A fitted model's guesses for materials that may not exist.

formula & method & remark & formation energy [eV atom⁻¹] \\
\hline
amorphous Ga53Al32B8Zr7 oxynitride with 45% N & ML-r2SCAN+rVV10 & a learned potential made the glass & -1.76 \\
melt-quenched amorphous Ga$_2$O$_3$–SiO$_2$ (57.5 mol% Ga$_2$O$_3$, 42.5 mol% SiO$_2$) & ML-r2SCAN+rVV10 & a learned potential made the glass & -2.26 \\
melt-quenched amorphous In$_{27}$Ge$_{16}$Sb$_{57}$ (at.%) & ML-r2SCAN+rVV10 & a learned potential made the glass & 0.05 \\
amorphous Zr48Si25Al14Hf13 oxide & ML-r2SCAN+rVV10 & a learned potential made the glass & -3.42 \\